# ML estimates (not simulated directly)

When the (10-10) facet of In8W7Se22 [P-6, hexagonal] (from the bulk band edges) is calculated with ML-HSE06, the ionization energy is 4.9 eV.